compound & space group & system & functional & remark & result \\
\hline
Pt (100) contact to 1L-GaS & - & - & ML-r2SCAN+rVV10 with HSE06 band edges & this method failed a lab check & Schottky barrier Φ_n 1.11 eV \\
Ru3Sr gate electrode on a-ZrO2 & - & - & ML-r²SCAN & a learned potential made the glass; this method failed a lab check & WF_eff 3.56 eV \\
cubic Pt2RuGa (211) surface & Fm-3m, no. 225 & - & ML-r²SCAN & - & work function φ 4.91 eV \\
crystalline ZrN on amorphous Al2O3 with 4.5 O/nm² between them & - & - & ML-r²SCAN & a learned potential made the glass & rigid work of separation 4.40 J m⁻² \\
non-crystalline Si21.7Al7.5B6.4O64.3 & - & - & ML-r2SCAN+rVV10 & a learned potential made the glass & density 2.23 g/cm^3 \\
W (110)/rhombohedral perovskite-structured LaAlO3 (11−20) & - & - & ML-r2SCAN+rVV10 & this method failed a lab check & work of separation 1.88 J m⁻² \\
YIn3 on c-BN(001) & - & - & ML-r²SCAN & - & specific interfacial energy 3.46 J m⁻² \\
rhombohedral V5Sn2C3 & R-3m, no. 166 & - & ML-r²SCAN & without LO-TO splitting & top zone-centre optical mode 684 1/cm \\
tetragonal Ca2CdN2 (110) surface & I4/mmm, no. 139 & - & ML-r²SCAN & - & surface energy 0.60 J m⁻² \\
non-crystalline Zr16.92Ti15.26Ta1O66.83 & - & - & ML-r²SCAN & a learned potential made the glass & static dielectric constant ε_0 26.2 \\
rhombohedral Bi (01-12) on top of benitoite-type BaTiSi3O9 (0001) & - & - & ML-r2SCAN+rVV10 with HSE06 band edges & this method failed a lab check & Schottky barrier Φ_n 1.67 eV \\
monoclinic Mn2SiO5 & C2/c, no. 15 & Si_Mn–Mn_Si double antisite, charge: 0 & ML-r²SCAN & - & formation energy of a pair of neighbouring anti-site defects 2.35 eV \\
Y2C/N-terminated diamond (100) stack & - & - & ML-r2SCAN with HSE06 band edges & this method failed a lab check & Schottky barrier Φ_n 3.49 eV \\
non-crystalline Si23Ge10.3O66.7 & - & - & ML-r²SCAN & a learned potential made the glass & static dielectric constant ε_0 4.28 \\
La0.5Bi0.5Sc0.75In0.25O3/SrZrO3 on BiScO3(001) & - & - & an ML model of a dielectric-dependent hybrid + spin-orbit coupling & this method failed a lab check & valence band offset (first layer relative to the second layer) 1.21 eV \\
monoclinic InBi6Sb3S15 & P21/m, no. 11 & P substituting for S (PS), in the growth environment that most promotes this defect & ML-r2SCAN+rVV10 with HSE06 band edges & further charges may be stable & E_form (E_F at midgap) 1.04 eV \\
Co (0001) contact to 1L-SnO & - & - & ML-r2SCAN+rVV10 with HSE06 band edges & this method failed a lab check & Schottky barrier Φ_n 1.58 eV \\
CdZn & P-6m2 & (10-10) surface & ML-r²SCAN & - & energy of adsorption of H2O (r²SCAN meta-GGA) -0.31 eV \\
tetragonal CoSc3 (100) surface & P42/mnm, no. 136 & - & ML-r²SCAN & - & work function φ 3.01 eV \\
Pr2Au5Zr5 & Pmmm & - & ML-r2SCAN+rVV10 & - & rigidity modulus 42.7 GPa \\
cubic ZrN (100) covered by rhombohedral BaSnF6 (01-12), lattice match 2 & - & - & ML-r2SCAN+rVV10 & this method failed a lab check & work of separation 2.14 J m⁻² \\
Sr5Se4Te & Immm & Sr vacancy, in the growth that favours it most & ML-r2SCAN+rVV10 with HSE06 band edges & further charges may be stable & E_form (E_F at midgap) 1.04 eV \\
MoFe2N4 & Fd-3m & at 300 K & ML-r2SCAN+U & - & isotopically pure κ_ph 18.6 W/m·K \\
Ba4YNpPaInO12 & Pmn21 & - & ML-r2SCAN, with HSE06's ε∞ & - & ε(0) 20.8 \\
BaPd2Ru2N & P1 & - & ML-r²SCAN & - & estimated electronic band gap 0.00 eV \\
monoclinic BaSiTe3 & P21/c, no. 14 & - & ML-r²SCAN & - & ε(0) 14.0 \\
largely disordered PbW gate electrode on a-HfO2, with 4.5 O/nm² at the interface & - & - & ML-r²SCAN & a learned potential made the glass; this method failed a lab check & WF_eff 4.42 eV \\
CaPd6Bi & P-6m2 & - & ML-r²SCAN & - & estimated electronic band gap 0.00 eV \\
orthorhombic RaGe2O5 (100) surface & Pnma, no. 62 & - & ML-r²SCAN & - & surface energy 0.45 J m⁻² \\
orthorhombic CsSnBi & C2221, no. 20 & - & ML-r2SCAN+rVV10 & - & κ_L (avg., isotopically pure, 300 K, r2SCAN-BTE) 0.266 W/m·K \\
bilayer LuOI & - & - & ML-r2SCAN+rVV10 & this method failed a lab check & work of separation 0.265 J m⁻² \\
GaP/AlxGa1−xP (x = 0.9375) heterojunction, coherently strained to (110)-oriented GaAs & - & - & ML-HSE06 + spin-orbit coupling & this method failed a lab check & conduction band offset (second layer relative to the first layer) -0.28 eV \\